{"compound": "P42/mnm GeO2(100) on Pnma SrY2O4(001)", "method": "ML-r²SCAN+rVV10 with HSE06 band edges", "band offset VBM(GeO₂) − VBM(SrY₂O₄) [eV]": -1.13}
{"compound": "C28H28F2Cd2Cl4O10", "space_group": "P-1", "system": "(021) surface, from the bulk band edges", "method": "ML-DFT-HSE06", "VBM depth below vacuum [eV]": 6.78}